Surrogate-model predictions

polar orthorhombic HfO2, B on Hf's site next to interstitial K | ML-HSE06 (remark: shallow levels aren't counted) | -1/-2 thermodynamic level below the CBM: 0.88 eV